Neural-network predictions (not first-principles results).

formula	symmetry	theory	estimated band gap [eV]
CuNi2Ti3(PO4)6	P21/c	ML-HSE06	3.5
MgMnCo4	F-43m	ML-revTPSS	0.0